cubic zinc gallium oxide ZnGa2O4 (Fd-3m)
functional: ML-r²SCAN
average linear thermal expansion coefficient at 300 K: 6.6 10⁻⁶/K

cubic strontium lead carbide Sr3PbC (Pm-3m)
functional: ML-r2SCAN, quasi-harmonic to first order
α_V/3 at 300 K (r2SCAN): 14.7 10⁻⁶/K

trigonal uranium zirconium carbide U4Zr5C9 (P-3m1)
functional: ML-r2SCAN, quasi-harmonic to first order
α_V/3 at 300 K (r2SCAN): 6.3 10⁻⁶/K

tetragonal Na6 O1 Se3 Si1 (I-42m)
functional: ML-r2SCAN, quasi-harmonic to first order
α_V/3 at 300 K (r2SCAN): 29.1 10⁻⁶/K

rhombohedral Sr-Pd-Bi compound SrPd2Bi (R-3m)
functional: ML-r²SCAN
average linear thermal expansion coefficient at 300 K: 17.9 10⁻⁶/K

Nd4O5Se (Pm)
functional: ML-r2SCAN, quasi-harmonic to first order
α_V/3 at 300 K (r2SCAN): 9.0 10⁻⁶/K

NiCe4N4 (I4/mmm)
functional: ML-r2SCAN, quasi-harmonic to first order
α_V/3 at 300 K (r2SCAN): 8.8 10⁻⁶/K

monoclinic Al1 In1 Lu4 Pb2 S11 (C2/c)
functional: ML-r2SCAN+rVV10, quasi-harmonic to first order
α_V/3 at 300 K (r2SCAN): 10.0 10⁻⁶/K